These calculated values have been blurred a little, so none is exact.

In approximate HSE06, the Eb (neutral pair from neutral constituents, positive means attraction) associated with the complex formed by La-site Y and La-site Si in hexagonal lanthanum oxide (P3̄m1) is about -0.27 eV.
According to approximate r²SCAN, the three-dimensional migration energy for Cl migration by the vacancy mechanism in ZnTe (F-43m, zinc-blende, on Te's site, paired with a vacancy of Te, charge +3) (remark: The guest and the vacancy have formal charges of one sign, so they may repel, and be kept together only by the definition; The lowest form's or the saddle's largest moves, in the smaller cell and then in HSE06, add up to over 0.8 Å, so HSE06's value is less sure) equals 1.6 eV.
The table lists the approximate r2SCAN (VASP, relaxed) electron injection barrier shift for an atom of aluminum inserted among 1 Ti, 2 Ge and 2 Si neighbours in a void of the amorphous Ti₀.₅₀(Si,Ge)0.50 contact film on Si₀.₅Ge₀.₅ (sample no. 12, site no. 1) as -0.3 eV.
For the complex formed by the Si self-interstitial and B at a substitutional site in diamond cubic silicon (Fd3̄m), the approximate HSE06 metastable (0/-1) CTL below the CBM is 0.5 eV.
The approximate r2SCAN+rVV10 number for the work of interfacial separation of a MoSi₂ (001)/YH₂ (111) stack is about 1.91 J/m2.
In the case of the complex formed by C-site F and Si-site B in 4H-silicon carbide (P6₃mc), the metastable (+1/0) CTL below the CBM from approximate HSE06 is about 1.1 eV.
For a system consisting of Zn on Ga's site next to interstitial H in CuAu-I ordered InGaAs2 (P-4m2, an ordered alloy), the approximate HSE06 Eb (neutral pair from neutral constituents, positive means attraction) is about 1.2 eV.
In the case of In2Se3-tet on GaS, the Ec(top layer) - Ec(bottom layer) from approximate r2SCAN+rVV10 with HSE06 band edges is -0.1 eV.
Applied to thallium in copper at 650 K, approximate r²SCAN gives the E_seg at the most stable site as -1.05 eV.
